Estimated by a model fitted to DFT

At the surrogate HSE06 level, a nearest-neighbor pair of interstitial H and a Ge atom occupying a Si site in 3C-SiC (space group F-43m) (remark: shallow levels aren't counted) shows a transition level above valence band (+1/-1) of 1.85 eV. According to surrogate HSE06, a single Br atom replacing O with the S-on-O substitution as its nearest neighbour in monoclinic HfO2 (remark: shallow levels aren't counted) has a +5/+3 charge-state transition energy above the VBM of 1.31 eV.